Surrogate-model predictions

Calculations on As on O's site next to interstitial C in θ-Al2O3 in C2/m with ML-estimated HSE06 (remark: shallow levels aren't counted) yield a trap level Et − Ev (−/2−) of 5.71 eV.

With ML-estimated HSE06, we obtain for a H–Sn defect pair (H_i–Sn_Zr) in monoclinic zirconium oxide in P21/c, no. 14 (remark: shallow levels aren't counted) a trap level Et − Ev (−/3−) of 4.51 eV.

With surrogate HSE06, we obtain for Ca on Si's site next to Cd on Si's site in α-quartz SiO2 in P3221 (remark: shallow levels aren't counted) a trap level Et − Ev (3−/4−) of 4.59 eV.